1. GaAl4N5 [I-4], (120) surface: ML-r2SCAN meta-GGA ionization energy 5.73 eV
2. Fm-3m Ir(100) on P-62m CaP(10-10): ML-r2SCAN+rVV10 with HSE06 band edges (remark: this method failed a lab check) barrier height Φ_Bn 0.42 eV
3. Hf5Ge3 on β-Ga2O3(-201): ML-r2SCAN with HSE06 band edges (remark: this method failed a lab check) barrier height Φ_Bn -0.24 eV
4. monoclinic V₃Fe₃Sn₄ intermetallic [C2/m, no. 12], (101̄) face: ML-r2SCAN meta-GGA vacuum work function 4.42 eV
5. cubic MgPd (110) on orthorhombic AlGaN₂ (100) [wurtzite (11-20)]: ML-r2SCAN+rVV10 with HSE06 band edges (remark: this method failed a lab check) barrier height Φ_Bn 2.13 eV
6. rhombohedral LaAl₃₁As₃₁At(112̄0) surface [R3m, no. 160]: ML-r2SCAN meta-GGA surface energy σ 0.74 J/m²
7. orthorhombic yttrium zirconium germanide (YZrGe₂) [Pbcm, no. 57], neutral vacant germanium site, μ_Ge at the Ge-rich limit: ML-r2SCAN meta-GGA E_f 2.07 eV
8. MgMoO4 [I41/amd]: ML-r2SCAN meta-GGA predicted electronic band gap 4.07 eV
9. Lu4N2Se3 [C2/c], Se on N's site: ML-r2SCAN+rVV10 with HSE06 band edges (remark: further charges may be stable) (+/0) defect level above the top of the valence band 2.53 eV
10. K2CaH4 [I4/mmm], at 300 K: ML-r2SCAN meta-GGA k_L (no isotope scattering) 4.9 W/(m·K)
11. Sr3FeWO7 [I4mm], at 300 K: ML-r2SCAN+U k_L (no isotope scattering) 2.68 W/(m·K)
12. monoclinic manganese zinc telluride (Mn₂ZnTe₃) [Cc, no. 9], zinc on the tellurium site, growth conditions giving the lowest defect formation energy: ML-r2SCAN+rVV10 with HSE06 band edges (remark: further charges may be stable) ΔH_f (E_F = E_VBM + E_g/2) 3.02 eV
13. hexagonal Ge [P6₃/mmc, no. 194], antimony on a lattice site, growth conditions giving the lowest defect formation energy: ML-r2SCAN with HSE06 band edges (remark: further charges may be stable) ΔH_f (E_F = E_VBM + E_g/2) 0.76 eV
14. cubic yttrium tin telluride (Y₂SnTe₄) [Fd3̄m, no. 227]: ML-r2SCAN+rVV10 (remark: without LO-TO splitting) highest-frequency Γ mode without LO–TO splitting 179 cm-1
15. Y5Sc4Ru2O15 [Cmcm]: ML-r2SCAN+U shear modulus μ 76 GPa
16. a-Zn₀.₂₁Si₀.₁₂Se₀.₆₇: ML-r2SCAN meta-GGA (remark: a learned potential made the glass) low-frequency dielectric constant 8.8